Cd2SeTe(110) with a CaGe2 overlayer by ML-r2SCAN → interface energy -0.96 J/m²
AlN(10-10) with an Y3Si5 overlayer by ML-r2SCAN → interface energy 1.46 J/m²
W2B on AlGaN2(10-10) by ML-r2SCAN → interface energy 2.64 J/m²
PdCu on 4H-SiC(000-1) by ML-r2SCAN → interface energy 0.86 J/m²